Estimates for ideal, clean interfaces

[ML-predicted r²SCAN+rVV10] Sc(0001) deposited on rock salt-type HfC(110) (remark: this method has passed no lab check, and failed one on pairs that react): work of separation (WoS) = 4.59 J/m2
[ML-predicted r²SCAN+rVV10] ferroelectric orthorhombic HfO2(210) on top of rhombohedral CaSnF6(01-12): work of interfacial separation = 0.96 J/m2
[ML-predicted r²SCAN+rVV10] hexagonal Pt2B(10-10) on top of tetragonal CrO2(101): work of interfacial separation = 2.28 J/m2
[ML-predicted r²SCAN+rVV10] tetragonal YB4(100) on top of cubic BaZrO3(100) (remark: this method failed a lab check: work of separation): work of interfacial separation = 2 J/m2
[ML-predicted r²SCAN+rVV10] hexagonal MoSe2(0001) on top of tetragonal InGaSb2(100) [zincblende (110)]: work of interfacial separation = 0.26 J/m2
[ML-predicted r²SCAN+rVV10] trigonal HfTe2(0001) on top of cubic PdCu3(111): work of interfacial separation = 1.13 J/m2
[ML-predicted r²SCAN+rVV10] trigonal Se(10-10) on top of chalcopyrite MgGeP2(110): work of interfacial separation = 0.62 J/m2
[ML-predicted r²SCAN+rVV10] Pm-3m CsBr(110) on R-3m TlBiS2(10-14): work of interfacial separation = 0.35 J/m2
[ML-predicted r²SCAN+rVV10] Fm-3m LaS(100) on P63/mmc V2GaC(0001): work of interfacial separation = 2.22 J/m2
[ML-predicted r²SCAN+rVV10] cubic HfC(100) on top of rhombohedral KSmS2(10-11) (remark: this method failed a lab check: work of separation): work of interfacial separation = 0.45 J/m2
[ML-predicted r²SCAN+rVV10] I4/m Ti5Se4(110) on Pmmn Cu3Sn(021): work of interfacial separation = 1.15 J/m2
[ML-predicted r²SCAN+rVV10] tetragonal Ir3Si(001) on top of aragonite-type LaBO3(101) (remark: this method failed a lab check: work of separation): work of interfacial separation = 1.11 J/m2
[ML-predicted r²SCAN+rVV10] hexagonal Ti2GaC(0001) on top of rhombohedral Al2O3(01-12) (remark: this method failed a lab check: work of separation): work of interfacial separation = 2.54 J/m2
[ML-predicted r²SCAN+rVV10] tetragonal TiGa3(101) on top of tetragonal Zr5Te4(110): work of interfacial separation = 1.3 J/m2
[ML-predicted r²SCAN+rVV10] antifluorite Ir2P(110) on top of tetragonal CoPt(001): work of interfacial separation = 4.52 J/m2
[ML-predicted r²SCAN+rVV10] Fd-3m HfMo2(100) on I-4 Ti3Ge(110): work of interfacial separation = 4.05 J/m2